Surrogate-model predictions (not simulated directly):

| crystal | space group | case | theory | remark | result |
|---|---|---|---|---|---|
| calcium pyrovanadate (Ca₂V₂O₇) | #12 | F atom occupying an O lattice site, at the chemical potential limit most favorable to the defect | ML-r²SCAN with HSE06 band edges | further charges may be stable | formation energy with the Fermi level at midgap 0.12 eV |
| Sr₅Sb₂Te₂ | #64 | Te-site vacancy | an ML model of the study of a defect (r²SCAN+rVV10, against HSE06's band edges) | further charges may be stable | E_form (mid-gap Fermi level, growth conditions favoring the defect) 0.65 eV |
| Ca₅P₈ | #12 | As atom occupying a P lattice site, at the chemical potential limit most favorable to the defect | ML-r²SCAN with HSE06 band edges | further charges may be stable | formation energy with the Fermi level at midgap -0.03 eV |
| La₃InO₆ | #36 | Li interstitial | an ML model of the study of a defect (r²SCAN, against HSE06's band edges) | further charges may be stable | E_form (mid-gap Fermi level, growth conditions favoring the defect) 0.07 eV |
| ordered MgSe₀.₅S₀.₅ | #156 | F atom occupying a Se lattice site, at the chemical potential limit most favorable to the defect | ML-r²SCAN+rVV10 with HSE06 band edges | further charges may be stable | formation energy with the Fermi level at midgap 0.68 eV |
| gallium nitride (GaN) | #186 | Si atom occupying a Ga lattice site, at the chemical potential limit most favorable to the defect | ML-r²SCAN with HSE06 band edges | further charges may be stable | formation energy with the Fermi level at midgap -0.60 eV |
| zinc carbonate (ZnCO₃) | #167 | Ca atom occupying a Zn lattice site, at the chemical potential limit most favorable to the defect | ML-r²SCAN with HSE06 band edges | further charges may be stable | formation energy with the Fermi level at midgap 0.82 eV |
| Cu₂Al₂SeO₃ | #5 | Al antisite on the Cu site, at the chemical potential limit most favorable to the defect | ML-r²SCAN with HSE06 band edges | further charges may be stable | formation energy with the Fermi level at midgap 4.27 eV |
| MoSeO | #164 | Cl atom occupying an O lattice site, at the chemical potential limit most favorable to the defect | ML-r²SCAN+rVV10 with HSE06 band edges | further charges may be stable | formation energy with the Fermi level at midgap 1.90 eV |
| BaYAgSe₃ | #63 | Cl interstitial | an ML model of the study of a defect (r²SCAN, against HSE06's band edges) | further charges may be stable | E_form (mid-gap Fermi level, growth conditions favoring the defect) 2.40 eV |
| Cd2ZnSe2S | Cmc21 | Nd on Zn's site, in the growth that favours it most | ML-r²SCAN+rVV10 with HSE06 band edges | further charges may be stable | formation energy with the Fermi level at midgap 0.87 eV |
| Zn₂BeO₃ | #44 | N atom occupying an O lattice site, at the chemical potential limit most favorable to the defect | ML-r²SCAN with HSE06 band edges | further charges may be stable | formation energy with the Fermi level at midgap 2.41 eV |
| Zn3SeS2 | Cc | Cu on Zn's site | an ML model of the study of a defect (r²SCAN, against HSE06's band edges) | further charges may be stable | E_form (mid-gap Fermi level, growth conditions favoring the defect) 0.16 eV |
| Cu₂SnTeS₂ | #44 | Au atom occupying a Cu lattice site | an ML model of the study of a defect (r²SCAN, against HSE06's band edges) | further charges may be stable | E_form (mid-gap Fermi level, growth conditions favoring the defect) 0.60 eV |
| CsRbSeO₃ | #164 | Cs antisite on the Se site, at the chemical potential limit most favorable to the defect | ML-r²SCAN with HSE06 band edges | further charges may be stable | formation energy with the Fermi level at midgap 2.91 eV |
| SrSbO₂I | #63 | O interstitial, at the chemical potential limit most favorable to the defect | ML-r²SCAN with HSE06 band edges | further charges may be stable | formation energy with the Fermi level at midgap 1.33 eV |
| YNbO4 | I41/a | F on O's site, in the growth that favours it most | ML-r²SCAN with HSE06 band edges | further charges may be stable | formation energy with the Fermi level at midgap -0.31 eV |
| potassium hexafluorosilicate (K₂SiF₆) | #164 | K-site vacancy, at the chemical potential limit most favorable to the defect | ML-r²SCAN with HSE06 band edges | further charges may be stable | formation energy with the Fermi level at midgap -1.41 eV |
| SrCaO2 | I41/amd | Li on Ca's site, in the growth that favours it most | ML-r²SCAN with HSE06 band edges | further charges may be stable | formation energy with the Fermi level at midgap -0.02 eV |
| ordered Ba₀.₂Ca₀.₈O | #12 | Ca-site vacancy, at the chemical potential limit most favorable to the defect | ML-r²SCAN with HSE06 band edges | further charges may be stable | formation energy with the Fermi level at midgap 0.24 eV |
| Sc3As17Se21S9 | P2 | Se on S's site, in the growth that favours it most | ML-r²SCAN+rVV10 with HSE06 band edges | further charges may be stable | formation energy with the Fermi level at midgap -0.08 eV |
| platinum(II) sulfide (PtS) | #84 | N atom occupying a S lattice site, at the chemical potential limit most favorable to the defect | ML-r²SCAN with HSE06 band edges | further charges may be stable | formation energy with the Fermi level at midgap 3.50 eV |
| GdInSe₂ | #166 | Sb atom occupying a Se lattice site | an ML model of the study of a defect (r²SCAN+rVV10, against HSE06's band edges) | further charges may be stable | E_form (mid-gap Fermi level, growth conditions favoring the defect) 0.53 eV |
| Bi₁₂SnO₂₀ | #197 | H interstitial, at the chemical potential limit most favorable to the defect | ML-r²SCAN with HSE06 band edges | further charges may be stable | formation energy with the Fermi level at midgap 0.21 eV |